Estimated by a model fitted to DFT

With surrogate r2SCAN+rVV10, we obtain for face-centered cubic Au(111)/D88 Ti5Si3(10-11) an ideal work of separation of 3.31 J/m².
With surrogate r2SCAN+rVV10, we obtain for hexagonal PbI2(0001) [4H polytype]/monoclinic LuTaO4(010) an ideal work of separation of 0.26 J/m².
Calculations on B35 CoSn(0001)/antiperovskite Ti3AlC(111) with surrogate r2SCAN+rVV10 yield an ideal work of separation of 4.55 J/m².
With surrogate r2SCAN+rVV10, we obtain for hexagonal YSi2(10-10)/tetragonal InGaP2(100) [zincblende (110)] (remark: this method failed a lab check: work of separation) an ideal work of separation of 1.02 J/m².
With surrogate r2SCAN+rVV10, we obtain for TiSi2(010) (Fddd)/rhombohedral NiS(11-20) an ideal work of separation of 2.34 J/m².
Calculations on orthorhombic ZrPtGe(001)/L21 Co2FeSi(110) with surrogate r2SCAN+rVV10 yield an ideal work of separation of 3.68 J/m².
Calculations on orthorhombic PtGeSe(010)/tetragonal PrOBr(001) with surrogate r2SCAN+rVV10 yield an ideal work of separation of 0.48 J/m².
With surrogate r2SCAN+rVV10, we obtain for tetragonal MgSiAs2(110)/orthorhombic Sr2Sn(001) an ideal work of separation of 1.06 J/m².
With surrogate r2SCAN+rVV10, we obtain for Im-3m Li(110) on P4/mmm TaRu(111) an ideal work of separation of 2.83 J/m².
With surrogate r2SCAN+rVV10, we obtain for cubic ScAs(100)/chalcopyrite CaGeN2(001) (remark: this method failed a lab check: work of separation) an ideal work of separation of 1.8 J/m².
With surrogate r2SCAN+rVV10, we obtain for α-Th(110)/delafossite PtCoO2(0001) an ideal work of separation of 5.71 J/m².
Calculations on hexagonal GdInO3(10-10)/B1 LiF(100) with surrogate r2SCAN+rVV10 yield an ideal work of separation of 0.9 J/m².
Calculations on B2 LiTl(110)/antifluorite Ir2P(111) with surrogate r2SCAN+rVV10 yield an ideal work of separation of 2.41 J/m².
Calculations on face-centered cubic Pd(100)/monoclinic Pb2O3(10-2) with surrogate r2SCAN+rVV10 (remark: this method failed a lab check: work of separation) yield an ideal work of separation of 1.65 J/m².
Calculations on Pnnm CuSe2(001) on P-3m1 ZrS2(0001) with surrogate r2SCAN+rVV10 (remark: this method failed a lab check: work of separation) yield an ideal work of separation of 0.29 J/m².
With surrogate r2SCAN+rVV10, we obtain for tetragonal CdSnAs2(100)/orthorhombic BaNb2O6(001) an ideal work of separation of 0.41 J/m².
Calculations on t-HfO2(100)/tetragonal FeF2(001) with surrogate r2SCAN+rVV10 yield an ideal work of separation of 1.33 J/m².
Calculations on B2 HoHg(100)/t-ZrO2(001) with surrogate r2SCAN+rVV10 (remark: this method failed a lab check: work of separation) yield an ideal work of separation of 2.76 J/m².
Calculations on calcium hexaboride-structured YB6(111) covered by Nb(110) with surrogate r2SCAN+rVV10 (remark: this method has passed no lab check, and failed one on pairs that react) yield an ideal work of separation of 3.77 J/m².
With surrogate r2SCAN+rVV10, we obtain for body-centered cubic Na(100)/SiC(110) (F-43m) (remark: this method failed a lab check: work of separation) an ideal work of separation of 1.07 J/m².
Calculations on lithiophosphate-structured Li3PO4(110) covered by Al(001) with surrogate r2SCAN+rVV10 (remark: this method failed a lab check: a work of adhesion's change between two substrates) yield an ideal work of separation of 0.36 J/m².
With surrogate r2SCAN+rVV10, we obtain for hexagonal ScB2(0001)/A15 W(111) an ideal work of separation of 6.34 J/m².
Calculations on R-3c Ga2O3(10-11) on Fm-3m NaH(100) with surrogate r2SCAN+rVV10 yield an ideal work of separation of 0.99 J/m².
Calculations on orthorhombic NiSi(111)/tetragonal TiGa3(101) with surrogate r2SCAN+rVV10 yield an ideal work of separation of 3.09 J/m².
With surrogate r2SCAN+rVV10, we obtain for hexagonal NbN(10-10)/hexagonal PtSb(10-11) an ideal work of separation of 1.23 J/m².
Calculations on cubic ZrRh3(111)/cubic LaPt2(111) with surrogate r2SCAN+rVV10 yield an ideal work of separation of 3.92 J/m².
Calculations on tetragonal CrO2(110)/cubic NiAl(110) with surrogate r2SCAN+rVV10 yield an ideal work of separation of 2.23 J/m².
Calculations on Sr(001) on Si-ended La2SiO5(010) (X1 oxyorthosilicate structure) with surrogate r2SCAN+rVV10 (remark: this method failed a lab check: a work of adhesion's change between two substrates) yield an ideal work of separation of 0.8 J/m².
Calculations on L12 TmIn3(110)/cubic LaRh2(110) with surrogate r2SCAN+rVV10 yield an ideal work of separation of 3.11 J/m².
With surrogate r2SCAN+rVV10, we obtain for P63/mmc Ti2AlN(0001) on P63/mmc WS2(0001) (remark: this method failed a lab check: work of separation) an ideal work of separation of 1.77 J/m².
With surrogate r2SCAN+rVV10, we obtain for orthorhombic CaTi2O4(001)/NaCl-type TbTe(100) an ideal work of separation of 1.06 J/m².
Calculations on P63/m Nb3Te4(10-10) on P213 RhSi(100) with surrogate r2SCAN+rVV10 yield an ideal work of separation of 1.62 J/m².